Q: What does ML-r²SCAN+rVV10 with HSE06 band edges give for the 1L Bi2Te3/Pd(100) interface (remark: this method failed a lab check)?
A: The barrier height ΦBn is -0.38 eV.

Task: estimate the ML-r²SCAN, without spin-orbit coupling, over all directions result for Ra2ScTaO6 (space group Fm-3m, No. 225).
Answer: electron effective mass m* 0.70 m_0

Q: What does ML-r²SCAN+rVV10 give for cementite-type Cr3C(010) covered by body-centered tetragonal In(110), lattice match 2 (remark: this method failed a lab check)?
A: The W_sep is 3.29 J/m2.

Task: estimate the ML-r²SCAN+rVV10 result for SrBeS2(10-14) surface (space group R-3m, No. 166).
Answer: VBM depth below vacuum 5.15 eV

Q: What does ML-DFT (r2SCAN) give for Sc4P3Se (space group Cmcm, No. 63)?
A: The bulk modulus is 99 GPa.

Q: What does ML-r²SCAN+U and HSE06 give for Ca5CuSi6O18 (space group P-1, No. 2)?
A: The εs is 7.4.

Q: What does ML-DFT (r2SCAN) give for the (111) surface of NbZr3O (space group Pm-3m)?
A: The surface energy is 1.92 J/m2.

Task: estimate the ML-DFT (r2SCAN) result for a neutral vacant Ir site (Vac_Ir) in Sc4Ir2Cu (space group R-3m, No. 166) (Ir-rich limit).
Answer: formation enthalpy 3.21 eV

Q: What does ML-DFT (r2SCAN) give for GaSiHSe(101) surface (space group Pnma, No. 62) (from the bulk band edges)?
A: The VBM depth below vacuum is 5.47 eV.

Q: What does ML-DFT (r2SCAN) give for K10SrSn12 (space group I-43m, No. 217)?
A: The electron effective mass m* is 0.73 m_0.

Q: What does ML-r²SCAN+rVV10 with HSE06 band edges give for a hexagonal Ti(10-10)/triclinic HfZrO4(001) [baddeleyite (001)] stack (remark: this method failed a lab check)?
A: The barrier height ΦBn is 0.96 eV.

Task: estimate the ML-DFT (r2SCAN) result for the Pd–Zn exchange defect in YZn16Pd15 (space group Cmc21, No. 36) (charge: 0).
Answer: antisite pair formation energy (nearby sites) 0.56 eV